Properties predicted by machine learning for real and hypothetical materials (not calculations):

1. (100)-oriented BaO<sub>5</sub>Ti<sub>2</sub> surface (space group Pnma), from the bulk band edges: ML-HSE06 IP 5.77 eV
2. C4H4BaO6 (space group P21/c), (100) surface, from the bulk band edges: ML-r²SCAN+rVV10 IP 6.36 eV
3. (10-1)-oriented K<sub>2</sub>S<sub>6</sub>Sn<sub>2</sub>U surface (space group C2/m), from the bulk band edges: ML-HSE06 IP 4.89 eV
4. (101)-oriented CuKSe<sub>3</sub>Th surface (space group Cmcm), from the bulk band edges: ML-HSE06 IP 5.54 eV
5. (11-20)-oriented InLiMgO<sub>6</sub>Te surface (space group R3), from the bulk band edges: ML-HSE06 IP 8.99 eV
6. SrAlF5 (space group P21/c), (010) surface, from the bulk band edges: ML-HSE06 IP 10.11 eV
7. (01-15)-oriented BiLiMg<sub>2</sub>Te surface (space group R3m), from the bulk band edges: ML-HSE06 IP 4.76 eV
8. (010)-oriented Ba<sub>5</sub>MgO<sub>6</sub> surface (space group C2/m), from the bulk band edges: ML-HSE06 IP 3.37 eV
9. (001)-oriented Ba<sub>2</sub>O<sub>6</sub>TaY surface (space group C2/m), from the bulk band edges: ML-r2SCAN IP 3.43 eV
10. (11-1)-oriented Al<sub>4</sub>HfS<sub>8</sub> surface (space group P2/m), from the bulk band edges: ML-r2SCAN IP 6.62 eV
11. Nb2Pd3S8 (space group Pbam), (121) surface, from the bulk band edges: ML-HSE06 IP 6.12 eV
12. (111)-oriented orthorhombic Er2CuO4 surface (space group Cmce), from the bulk band edges: ML-r2SCAN (remark: 4f levels left out) IP 5.41 eV
13. La9Gd3OCl34 (space group Pm), (110) surface, from the bulk band edges: ML-HSE06 IP 8.55 eV
14. (01-1)-oriented C<sub>20</sub>H<sub>22</sub>MnN<sub>12</sub>O<sub>4</sub> surface (space group P-1), from the bulk band edges: ML-r2SCAN IP 4.59 eV
15. (31-2)-oriented CoO<sub>5</sub>Si<sub>2</sub> surface (space group C2/m), from the bulk band edges: ML-HSE06 IP 7.46 eV
16. MgSc7Cl12 (space group R-3), (11-20) surface, from the bulk band edges: ML-HSE06 IP 4.16 eV
17. (2-1-11)-oriented Fe<sub>19</sub>Ga<sub>19</sub>O<sub>39</sub> surface (space group P31m), from the bulk band edges: ML-r²SCAN+U IP 4.70 eV
18. (011)-oriented Ba<sub>2</sub>GeTe<sub>4</sub> surface (space group P2<sub>1</sub>/m), from the bulk band edges: ML-r²SCAN+rVV10 IP 4.35 eV
19. (11-20)-oriented IO<sub>3</sub>Rb surface (space group R3m), from the bulk band edges: ML-r2SCAN IP 6.23 eV
20. (20-1)-oriented BBiS<sub>4</sub>Sr surface (space group C2/m), from the bulk band edges: ML-HSE06 IP 6.03 eV
21. (132)-oriented Au<sub>2</sub>O<sub>16</sub>S<sub>4</sub>Zn surface (space group Fdd2), from the bulk band edges: ML-HSE06 IP 9.96 eV
22. SrRu2O6 (space group P-31m), (11-20) surface, from the bulk band edges: ML-r2SCAN IP 6.03 eV
23. (010)-oriented BiCrO<sub>6</sub>Y<sub>2</sub> surface (space group P2<sub>1</sub>/c), from the bulk band edges: ML-HSE06 IP 5.41 eV
24. (100)-oriented AgBiCaSe<sub>3</sub> surface (space group P2<sub>1</sub>/m), from the bulk band edges: ML-r²SCAN+rVV10 IP 4.88 eV